compound; symmetry; system; theory; γ_surf [J/m2]
tungsten rhenium oxide (WRe8O); #38; (051) facet; ML-r²SCAN; 2.89
Y7Mg5GaAg2; P-1; (001) surface; ML-r²SCAN; 1.05